Estimated by a model fitted to DFT

Compound; Symmetry; System; Functional; Binding energy ((Zr_W–N_i)[1-] formed from Zr_W[2-] + N_i[1+], energy released on pairing) [eV]
2H-WSe2; P63/mmc; Zr on W's site next to interstitial N; ML-estimated hybrid DFT (HSE06); 1.38